These calculated values have been blurred a little, so none is exact

| Compound | Space group | Case | Functional | Remark | Result |
|---|---|---|---|---|---|
| monoclinic HfO2 | - | Nb occupying one Hf site next to one H atom in an interstitial position | approximate HSE06 | - | location of ε(+1/0) above the valence band edge 3.54 eV |
| bixbyite Y2O3 | - | 1NN complex of the Hf-on-Y substitution with the Hf-on-Y substitution | approximate HSE06 | at or just beyond a band edge in HSE06 | (-1/-2) level measured from the valence band maximum 5.59 eV |
| zinc-blende GaAs | F-43m | Ga replacing an As atom next to O on the As site | approximate HSE06 | - | transition level above valence band (+1/0) -0.13 eV |
| alpha-GaN | - | O on the N sublattice as a nearest neighbour of F at an interstitial site | approximate HSE06 | O_N–F_i(+2) can rearrange into a lower defect | transition level above valence band (+2/0) 0.34 eV |
| fluorite CaF2 | - | La_Ca-La_Ca complex | approximate HSE06 | the host may rearrange around La_Ca–La_Ca(-1); the host may rearrange around La_Ca–La_Ca(-2) | thermodynamic charge transition level (-1/-2) from the valence band 9.72 eV |
| low quartz (SiO2) | - | complex of B at a Si site and a Na atom at an interstitial site | approximate HSE06 | - | transition level above valence band (+1/0) 1.09 eV |
| cubic BN | - | vacancy of N next to interstitial H | approximate HSE06 | v_N–H_i(-1) can rearrange into a lower defect; v_N–H_i can rearrange into a lower defect | ε(0/-1) above the valence band maximum 5.44 eV |
| HfZrO4 | Pc | V_O vacancy next to a H_i interstitial, an ordered alloy | approximate HSE06 | - | thermodynamic -2/-3 level above the valence band 4.99 eV |
| 4H-SiC | - | interstitial N next to interstitial N | approximate HSE06 | the host may rearrange around N_i–N_i(+2) | E(+2/0) − E_VBM 1.74 eV |
| germanium | - | complex of a single Al atom replacing Ge and a vacancy left by a missing Ge atom at nearest-neighbour separation | approximate HSE06 | Al_Ge–v_Ge(-2) may not be converged | (-2/-3) level measured from the valence band maximum 0.31 eV |
| InGaZnO4 | P2/m | vacant zinc site next to a vacancy on the zinc site, an ordered alloy | approximate HSE06 | v_Zn–v_Zn(0) can rearrange into a lower defect; v_Zn–v_Zn can rearrange into a lower defect | E(0/-1) − E_VBM 1.97 eV |
| monoclinic ZrO2 | P21/c | single Al atom replacing Zr and one C atom in place of a host O atom on neighbouring sites | approximate HSE06 | - | energy of the +1/-3 transition above the valence band top 3.37 eV |
| rutile SnO2 | P42/mnm | In_Sn substitution | approximate HSE06 | - | energy of the +1/0 transition above the valence band top 0.56 eV |
| zinc-blende GaP | - | nearest-neighbor pair of interstitial H and S on the P site | approximate HSE06 | - | +2/0 level relative to the VBM 0.39 eV |
| hafnon, HfSiO4 | - | nearest-neighbor pair of an yttrium atom occupying a hafnium site and titanium substituting for hafnium | approximate HSE06 | - | ε(+1/0) referenced to the valence band edge 0.43 eV |